| crystal | method | remark | threshold-voltage change (ΔVTH) [V] |
|---|---|---|---|
| amorphous SiO2/HfO2 with a mixed-oxide dipole layer (75% Zr, 25% Nd) | ML-DFT-r2SCAN | a learned potential made the glass; this method failed a lab check; the HfO2 is largely crystalline | -0.225 |
| SiO2/HfO2 (amorphous, dipole layer: Sm oxide) | ML-DFT-r2SCAN | a learned potential made the glass; this method failed a lab check; the HfO2 is largely crystalline | -0.492 |
| amorphous SiO2/HfO2 with a mixed-oxide dipole layer (75% B, 25% In) | ML-DFT-r2SCAN | a learned potential made the glass; this method failed a lab check; the HfO2 is largely crystalline | -0.127 |
| amorphous SiO2/HfO2 with a mixed-oxide dipole layer (75% V, 25% Ca) | ML-DFT-r2SCAN | a learned potential made the glass; this method failed a lab check; the HfO2 is largely crystalline | -0.361 |